Read every value below as a machine-learned estimate of what the stated method would give, not as a calculation or measurement. Some random noise has been added.

Property: complex binding energy (sum of the two neutral formation energies minus that of the neutral pair); system: Fe substituting for Sr and Bi on the Sr sublattice on neighbouring sites in tetragonal SrTiO3; ML-HSE06 value: 0.3 eV.
Here the interstitial trapping energy (energy before capture minus energy after, neutral charge states throughout) for a complex of one vacancy and one Bi on adjoining lattice sites in Ge (Fd-3m) with a single vanadium interstitial attached is given by ML-HSE06 as about 2.6 eV.
System: a single Se atom replacing Si immediately neighbouring the Hf_i defect in SiGe, ordered as zinc blende (the real alloy is random); functional: ML-HSE06; binding energy (cost of moving the two defects far apart, all species neutral): 1.5 eV.
For an interstitial Na atom at the junction of EuSi2 and Ge(110) (remark: an idealized interface), the bulk-to-interface segregation energy expected from ML-r2SCAN is -1.7 eV.
When the nearest-neighbour configuration of Fe occupying one W site and an adsorbed Nb atom in monolayer WS2 (remark: all defects neutral) is treated with ML-HSE06, the pair binding energy is 3.04 eV.
Entry for Mo2N(100) (anti-anatase structure) coated with Sn(100), with 1.2e15 P atoms per square centimetre at the boundary (remark: not checked against measurements): ML-r2SCAN relaxed work of separation (cost per unit area of detaching the film, with the impurity on the more favourable face) = 0.4 J/m².
Applied to a substitutional Zn atom placed at the Fe3Si-on-Si(111) interface (remark: an idealized interface), ML-r2SCAN gives the best-site segregation energy as about -1.9 eV.
For the best-site segregation energy of interstitial B placed at the Hf-on-Si(001) interface (remark: an idealized interface), ML-r2SCAN yields -4.83 eV.
Here the relaxed work of separation for Ir(111) in contact with ZnO(10-10) (wurtzite structure) across an interface containing 5.0e14 atoms/cm² of N (remark: not checked against measurements) is given by ML-r2SCAN as 0.7 J/m².
Our ML-r2SCAN+rVV10 estimate of the relaxed interfacial work of separation for the Re(0001)/rock salt-type MgO(110) junction incorporating Zr impurities at 4.6e14 cm⁻² (remark: this method failed a lab check: a work of adhesion's change between two substrates) is 2.49 J/m2.
With exchange and correlation described by ML-HSE06, the pair binding strength (energy by which the neutral pair lies below its separate neutral constituents) for SiGe (F-43m) containing an extra Ag atom between lattice sites and N at an interstitial site as nearest neighbours is 1.3 eV.
Question: For the Ni-on-Ti substitution next to a vacant O site in tetragonal SrTiO3, what is the binding energy (drop in energy from two distant neutral defects to one neutral pair) in ML-HSE06? Answer: 4.4 eV.
For the Mn_i defect at the plane of contact between Er5Si3 and Si(001) (remark: an idealized interface), ML-r2SCAN gives the segregation energy (energy change on moving the dopant from inside the semiconductor to its most stable interface site) as -1.7 eV.
